Predictions of a model fitted to DFT for known or invented materials:

With ML-r2SCAN, we obtain for TaLa2VTe8 [P-3m1] a volume of 33.3 Å³/atom.